ML estimates for materials that may not exist (not simulated directly):

the Ti₂MoAl(011) surface [Pmma] was studied in ML-RPBE, where its energy of hydrogen adsorption with the revised Perdew–Burke–Ernzerhof (RPBE) functional equals -0.82 eV.
Ba₃Ir(CN)₃ [P6₃/m] was studied in ML-r2SCAN+rVV10, where its formation enthalpy equals -0.79 eV atom⁻¹.
KNbO₃/Ba₀.₅Ca₀.₅ZrO₃ grown on PbTiO₃(001) was studied in an ML model of a dielectric-dependent hybrid with spin–orbit coupling (remark: this method failed a lab check), where its conduction band offset of the second layer with respect to the first layer equals 2.30 eV.
Within ML-r2SCAN, CaAgPO4 [R-3] is found to have a high-frequency dielectric constant ε∞ of 3.02.
Hf₄NiSi [P4/mcc] was studied in ML-r2SCAN, where its ωp equals 2.83 eV.
crystalline Ta₃Nb/amorphous HfO₂, interfacial oxygen 4.5 nm⁻² was studied in ML-r2SCAN (remark: a learned potential made the glass), where its unrelaxed Wad equals 3.06 J m⁻².
Within an ML model of the study of adsorption in HSE06 (starting from r2SCAN's structures), the Co₄Mo₂IrPt(010) surface [C2] is found to have a hydrogen adsorption energy calculated with the HSE06 hybrid functional of -0.82 eV.
In0.375Al0.625Sb/GaAs0.3125Sb0.6875 on CdTe(110) was studied in ML-HSE06 with spin–orbit coupling (remark: this method failed a lab check), where its conduction band offset of the second layer with respect to the first layer equals -1.07 eV.
Si0.9375Sn0.0625/Ge on In0.3125Ga0.6875P(110) was studied in ML-HSE06 with spin–orbit coupling (remark: this method failed a lab check), where its conduction band offset of the second layer with respect to the first layer equals 0.32 eV.
Within ML-r2SCAN+rVV10, Ga₀.₃₆Ti₀.₃Al₀.₁₉In₀.₁₅O₁.₆₅ glass (remark: a learned potential made the glass) is found to have a dens. of 4.69 g/cm3.
The (100) surface of C8H6N2O [P21/c] (from the bulk band edges) was studied in ML-r2SCAN+rVV10, where its ionization potential equals 5.26 eV.
C₁₀H₈Br₂HgN₂S₂ [C2/c] was studied in ML-HSE06, where its high-frequency dielectric constant ε∞ equals 3.37.
CaRuIn₂ [Cmcm] was studied in ML-r2SCAN, where its predicted band gap equals 0.00 eV.
Within ML-r2SCAN, BGe₁₁O₁₇ [P6₃/mmc] is found to have a high-frequency dielectric constant ε∞ of 3.71.
tetragonal GeO₂(101) deposited on BAs(110) was studied in ML-r2SCAN+rVV10 with HSE06 band edges, where its valence band offset of the film with respect to the substrate equals -3.05 eV.
KNbO3/PbSnO3 on SrGeO3(001) was studied in an ML model of a dielectric-dependent hybrid with spin–orbit coupling (remark: this method failed a lab check), where its valence band offset of the first layer with respect to the second layer equals -0.63 eV.